Estimates for ideal, clean interfaces

Compound; Theory; Remark; Work of separation (WoS) [J/m^2]
cubic Au(111)/hexagonal PtSn(10-11) interface; ML-estimated r²SCAN+rVV10; -; 2.19
tetragonal Mo3B2(201)/cubic LiCl(100) interface; ML-estimated r²SCAN+rVV10; this method failed a lab check: work of separation; 0.58